Machine-learning estimates, not calculations

| formula | theory | work of separation W_sep [J m-2] |
|---|---|---|
| P4/mmm MnGa(001) on Pnma Cr3C2(001) | ML-r2SCAN+rVV10 | 5 |